1. amorphous SiO2/HfO2 with an oxide layer of 75% Sn and 25% Ta: ML-r²SCAN (remark: a learned potential made the glass; this method failed a lab check; the HfO2 is largely crystalline) threshold-voltage change (ΔV_TH) -0.092 V